Crystal	Space group	System	Method	Remark	Result
Cu2LiSiTe2S2	P6_3/mmc	neutral Te-site vacancy (V(Te)), at the Te-rich extreme	ML-r2SCAN	-	E_form 1.16 eV
Cs3SbO4	P2/c	-	ML-r2SCAN	without LO-TO splitting	ω_max(Γ) 649 1/cm
ZrNCl monolayer/Cd(0001)	-	-	ML-r²SCAN+rVV10	-	unrelaxed work of adhesion 0.36 J m⁻²
TePO3N	I4mm	-	ML-r²SCAN+rVV10	-	electron effective mass m* 0.68 m_0
Ca11Al14O32	C2	Sm at the Ca position (Sm(Ca))	ML-r²SCAN with HSE06 band edges	further charges may be stable; 4f levels left out	(0/+1) CTL above the VBM 4.71 eV
melt-quenched amorphous Te62Ga27As11	-	-	ML-r²SCAN with HSE06's shift	a learned potential made the glass; this method failed a lab check	predicted optical band gap (Tauc) 0.80 eV
Ca2Cu3Si5	Ibam	-	ML-r2SCAN	-	bulk modulus 95 GPa
Mg5Sc10Ir9	C2/m	-	ML-r2SCAN	-	shear modulus G 47.7 GPa